| Crystal | Symmetry | Case | Functional | Remark | Result |
|---|---|---|---|---|---|
| CaIn2Si2O8 | P2_1/c, monoclinic | at a temperature of 300 K | ML-r²SCAN | - | isotopically pure lattice thermal conductivity 2.59 W/(m K) |
| amorphous Al86Zr14 oxide | - | - | ML-r2SCAN+rVV10 | a learned potential made the glass | Young's modulus 157 GPa |
| Cs6Zn2CdP4 | I4_1/a, tetragonal | at a temperature of 300 K | ML-r2SCAN+rVV10 | - | isotopically pure lattice thermal conductivity 0.45 W/(m K) |
| amorphous Al63Li14P12Si11 oxide | - | - | ML-r2SCAN+rVV10 | a learned potential made the glass | density 2.76 g/cm³ |